Surrogate-model predictions

formula  method  remark  work of separation [J/m²]
R-3m PdCoO2(0001) on C2/m BiSe2(100)  ML-r2SCAN+rVV10  this method failed a lab check: work of separation  3.08